Calculated results with some random noise added

We ran approximate HSE06 on Na on Cd's site next to a vacancy of Cd in zinc-blende CdTe [F-43m] and found that its binding energy (positive if they attract) (Na_Cd(-1) + v_Cd(0) → Na_Cd–v_Cd(-1)) is 0.17 eV.
We ran approximate HSE06 on a complex of a chlorine-for-oxygen substitution and a hafnium-for-zirconium substitution in monoclinic zirconia and found that its binding energy (positive if they attract) (Fermi level at the conduction band's bottom) is -0.01 eV.